ML estimates for real and hypothetical materials

Crystal	Space group	Theory	Surface energy σ [J/m^2]
Pt2NiSb(101) slab	P4/mmm, No. 123	ML-DFT (r2SCAN)	0.80